Machine-learning estimates, not calculations

Task: estimate the ML-predicted HSE06 result for the C_i-Cl_i complex in β-Ga2O3.
Answer: energy lowering upon pairing, C_i(+1) + Cl_i(0) → C_i–Cl_i(+1) 0.73 eV

Task: estimate the estimated r2SCAN result for mobile interstitial Be in charge state +2 in BN (zinc-blende).
Answer: energy barrier for diffusion (excluding formation) 1.69 eV

Task: estimate the ML-HSE06 result for I on O's site next to Zr on Al's site in α-Al2O3 (remark: shallow levels aren't counted).
Answer: transition level above valence band (-1/-2) 7.62 eV

Task: estimate the ML-estimated HSE06 result for the nearest-neighbour configuration of Se substituting for O and Ba occupying one Hf site in monoclinic HfO2 in P21/c.
Answer: charge-neutral pair binding energy 2.68 eV

Q: What does ML-estimated HSE06 give for Ge on the C sublattice directly beside one As atom in place of a host Si atom in 4H-SiC?
A: The binding energy for E_F pinned at mid-gap is 0.26 eV.

Q: What does ML-predicted HSE06 give for a nearest-neighbor pair of interstitial Cu and a Cr_Si substitution in diamond cubic Si in Fd-3m?
A: The defect-pair binding energy for Cr_Si(0) + Cu_i(0) → Cr_Si–Cu_i(0) is 0.58 eV.

Task: estimate the ML-HSE06 result for the nearest-neighbour configuration of a single Li interstitial and Ge occupying one Si site in β-Si3N4 (remark: shallow levels aren't counted).
Answer: transition level above valence band (-1/-3) 5.68 eV

Q: What does surrogate HSE06 give for Y at a Zr site paired with a missing Zr atom in monoclinic ZrO2?
A: The binding energy of the -1 complex is 0.34 eV.

Task: estimate the ML-estimated r2SCAN result for vacancy-assisted Se on O sites (with V_O) with charge 0 in quartz-type GeO2.
Answer: diffusion barrier 3.39 eV

Q: What does estimated HSE06 give for a complex of Mg on the Si site and Sc replacing a Si atom in alpha-quartz SiO2 in P3221 (remark: shallow levels aren't counted)?
A: The thermodynamic -1/-2 level above the valence band is 4.02 eV.

Q: What does ML-HSE06 give for a Co_i interstitial beside aluminum on the silicon site in Si2N2O in Cmc21 (remark: shallow levels aren't counted)?
A: The transition level for +1/0 relative to the VBM is 2.01 eV.

Task: estimate the surrogate r2SCAN result for interstitially diffusing Cl, q = +1 in MgO in Fm-3m (rock-salt).
Answer: long-range migration barrier 1.97 eV

Q: What does ML-estimated HSE06 give for the nearest-neighbour configuration of Li on the Y sublattice and a single C atom replacing O in bixbyite Y2O3 (remark: shallow levels aren't counted)?
A: The -3/-4 ionization level above the VBM is 4.92 eV.

Task: estimate the ML-estimated HSE06 result for a nearest-neighbor pair of Hf at a Ga site and substitutional Fe on the Ga sublattice in wurtzite GaN.
Answer: binding energy at E_F = mid-gap 0.09 eV

Task: estimate the surrogate HSE06 result for S on O's site next to Si on Hf's site in Hf0.5Zr0.5O2 in hafnia's polar orthorhombic form, with Hf and Zr in alternate (001) planes.
Answer: binding energy at E_F = mid-gap 1.68 eV

Q: What does surrogate HSE06 give for the nearest-neighbour configuration of Ca substituting for Al and an extra Ni atom between lattice sites in 2H-AlN?
A: The pair binding energy (Ca_Al(-1) + Ni_i(0) → Ca_Al–Ni_i(-1)) is 0.34 eV.